Machine-learning estimates for possibly hypothetical materials.

β-Al0.25In0.5Ga1.25O3–β-Ga2O3 heterointerface, strained to β-In0.5Ga1.5O3 (010) by an ML model of a dielectric-dependent hybrid + spin-orbit coupling (remark: this method failed a lab check) => barrier height for electrons going from β-Al0.25In0.5Ga1.25O3 to β-Ga2O3 0.12 eV
monoclinic FeCa3O4 (space group P21/m) by ML-r2SCAN+U => hole mass 11.9 m_0
triclinic Li10Si2Sn3Te15 (space group P1), (001) surface plane, from the bulk band edges by ML-HSE06 hybrid DFT => valence band maximum below the vacuum level 5.66 eV
RaF2(111) with a SiTe2(0001) overlayer by ML-r2SCAN+rVV10 with HSE06 band edges (remark: this method failed a lab check) => barrier height ΦBn 4.58 eV